# ML estimates for materials that may not exist (not simulated directly)

ML-r2SCAN+rVV10 run on Na8As2Se in C2/m, #12 finished: m_h* = 1.09 m_0
ML-r2SCAN+rVV10 run on La2MgSiN4 in P2_1/m, #11 finished: m_h* = 1.15 m_0